Rough figures, taken from calculations and perturbed at random.

With approximate r2SCAN+rVV10 with HSE06 band edges, the hole barrier for the cubic PrMg(110)/tetragonal hafnium silicate (101) contact (remark: this method failed a lab check: a barrier's change between two metals on one substrate; 4f levels left out) is about 5.12 eV.
If approximate r2SCAN+rVV10 with HSE06 band edges is used for titanium trisulfide monolayer on a rhodium ditelluride electrode (remark: this method failed a lab check: a barrier's change between two contacts, against spectra), the resulting hole barrier is -0.20 eV.
Q: What is the approximate r2SCAN with HSE06 band edges hole barrier for hafnium dihydride on top of α-Ga2O3(0001) (remark: this method failed its lab check)? A: about 3.9 eV.
Density functional theory with approximate r2SCAN with HSE06 band edges puts the hole barrier for ScNi on top of aluminum nitride (10-10) (remark: this method failed its lab check) at 2.97 eV.
The short answer is that the approximate r2SCAN+rVV10 with HSE06 band edges hole barrier for Fm-3m Ag(100) on Fm-3m BaSe(100) (remark: this method failed a lab check: a barrier's change between two metals on one substrate) is 2.0 eV.
Note that the approximate r2SCAN with HSE06 band edges hole barrier for HfOs on F-terminated diamond(001) (remark: this method failed its lab check) is about 4.91 eV.
